Learned estimates of DFT results (not simulated directly)

1. a-Al–Y–Si–O (23.6 at.% Al, 8.1 at.% Y, 6.9 at.% Si and 61.4 at.% O): ML-r2SCAN+rVV10 (remark: a learned potential made the glass) per-atom formation energy -3.31 eV per atom
2. a-Al–Te–O–N (28.6 at.% Al, 14.7 at.% Te, 25.5 at.% O and 31.2 at.% N): ML-r2SCAN+rVV10 (remark: a learned potential made the glass) per-atom formation energy -1.57 eV per atom
3. amorphous Sb20Ga22Se49S9: ML-r2SCAN+rVV10 (remark: a learned potential made the glass) per-atom formation energy -0.42 eV per atom
4. a-GaAsTeSe (atomic ratio Ga:As:Te:Se = 31:46:17:6): ML-r2SCAN+rVV10 (remark: a learned potential made the glass) per-atom formation energy -0.17 eV per atom
5. a-Sr–Lu–O (30.4 at.% Sr, 15.7 at.% Lu and 53.9 at.% O): ML-r2SCAN+rVV10 (remark: a learned potential made the glass) per-atom formation energy -3.22 eV per atom
6. a-Sn–Nb–Ge–O (21.4 at.% Sn, 5.5 at.% Nb, 5.5 at.% Ge and 67.6 at.% O): ML-r2SCAN+rVV10 (remark: a learned potential made the glass) per-atom formation energy -1.91 eV per atom
7. amorphous Zn43Zr35W22 oxide: ML-r2SCAN+rVV10 (remark: a learned potential made the glass) per-atom formation energy -2.56 eV per atom
8. a-Ta–Al–Zr–O (15.6 at.% Ta, 11.1 at.% Al, 5.9 at.% Zr and 67.4 at.% O): ML-r2SCAN+rVV10 (remark: a learned potential made the glass) per-atom formation energy -3.19 eV per atom
9. a-Si–Y–Al–O–N (19.2 at.% Si, 12 at.% Y, 8.8 at.% Al, 40.1 at.% O and 19.8 at.% N): ML-r2SCAN+rVV10 (remark: a learned potential made the glass) per-atom formation energy -2.64 eV per atom
10. a-Ta–Zn–Al–Si–O–N (22.7 at.% Ta, 5.3 at.% Zn, 3.7 at.% Al, 1.7 at.% Si, 58 at.% O and 8.7 at.% N): ML-r2SCAN+rVV10 (remark: a learned potential made the glass) per-atom formation energy -2.67 eV per atom
11. amorphous Hf82Al10Zr8 oxynitride with 11% N: ML-r2SCAN+rVV10 (remark: a learned potential made the glass) per-atom formation energy -3.45 eV per atom
12. a-WN (atomic ratio W:N = 77:23, density 2.156 g/cm³): ML-r2SCAN+rVV10 (remark: a learned potential made the glass) per-atom formation energy 0.29 eV per atom
13. a-Zn–Si–Sc–O (19 at.% Zn, 12 at.% Si, 10.4 at.% Sc and 58.6 at.% O): ML-r2SCAN+rVV10 (remark: a learned potential made the glass) per-atom formation energy -2.66 eV per atom
14. a-Ta–Mg–Hf–B–O (15.9 at.% Ta, 8.5 at.% Mg, 7.4 at.% Hf, 2 at.% B and 66.2 at.% O): ML-r2SCAN+rVV10 (remark: a learned potential made the glass) per-atom formation energy -3.16 eV per atom
15. a-Zn–Al–O (25.7 at.% Zn, 19.4 at.% Al and 54.9 at.% O): ML-r2SCAN+rVV10 (remark: a learned potential made the glass) per-atom formation energy -2.35 eV per atom
16. a-Pb44.9Ti3.4O51.7: ML-r2SCAN+rVV10 (remark: a learned potential made the glass) per-atom formation energy -1.40 eV per atom
17. a-Ba–Al–Li–O (25.8 at.% Ba, 18 at.% Al, 2.3 at.% Li and 53.9 at.% O): ML-r2SCAN+rVV10 (remark: a learned potential made the glass) per-atom formation energy -3.12 eV per atom
18. a-WTaSiN (atomic ratio W:Ta:Si:N = 64:4:6:26): ML-r2SCAN (remark: a learned potential made the glass) per-atom formation energy 0.06 eV per atom
19. amorphous Si74Mo26 oxynitride with 35% N: ML-r2SCAN+rVV10 (remark: a learned potential made the glass) per-atom formation energy -2.09 eV per atom
20. a-Zr–Zn–B–O (16 at.% Zr, 16 at.% Zn, 8 at.% B and 60 at.% O): ML-r2SCAN+rVV10 (remark: a learned potential made the glass) per-atom formation energy -2.76 eV per atom
21. a-YGeSb (atomic ratio Y:Ge:Sb = 45:19:36): ML-r2SCAN+rVV10 (remark: a learned potential made the glass) per-atom formation energy -0.73 eV per atom
22. a-Al–Ga–O–N (31.6 at.% Al, 9.4 at.% Ga, 53.6 at.% O and 5.3 at.% N): ML-r2SCAN+rVV10 (remark: a learned potential made the glass) per-atom formation energy -2.75 eV per atom
23. a-Te–Nb–O (19.4 at.% Te, 11.9 at.% Nb and 68.7 at.% O): ML-r2SCAN+rVV10 (remark: a learned potential made the glass) per-atom formation energy -1.81 eV per atom
24. amorphous Ni67B33 oxynitride with 69% N: ML-r2SCAN+rVV10 (remark: a learned potential made the glass) per-atom formation energy -0.61 eV per atom
25. TaCoB metallic glass (atomic ratio Ta:Co:B = 49:40:11): ML-r2SCAN (remark: a learned potential made the glass) per-atom formation energy -0.04 eV per atom
26. a-Sn–Ge–In–O (24.2 at.% Sn, 7.7 at.% Ge, 1.7 at.% In and 66.4 at.% O): ML-r2SCAN+rVV10 (remark: a learned potential made the glass) per-atom formation energy -1.71 eV per atom
27. amorphous Sn37Al25N24In14 oxide: ML-r2SCAN+rVV10 (remark: a learned potential made the glass) per-atom formation energy -2.05 eV per atom
28. a-CrSiBP (atomic ratio Cr:Si:B:P = 10:5:9:76): ML-r2SCAN (remark: a learned potential made the glass) per-atom formation energy -0.10 eV per atom
29. a-AsSeS (atomic ratio As:Se:S = 4:67:29): ML-r2SCAN+rVV10 (remark: a learned potential made the glass) per-atom formation energy 0.10 eV per atom
30. amorphous Y47Si27Zr26 oxide: ML-r2SCAN+rVV10 (remark: a learned potential made the glass) per-atom formation energy -3.58 eV per atom
31. a-Ta–Ge–O–N (18.6 at.% Ta, 13 at.% Ge, 60.2 at.% O and 8.2 at.% N): ML-r2SCAN+rVV10 (remark: a learned potential made the glass) per-atom formation energy -2.34 eV per atom
32. a-Ti18.3Si15O66.7: ML-r2SCAN+rVV10 (remark: a learned potential made the glass) per-atom formation energy -3.12 eV per atom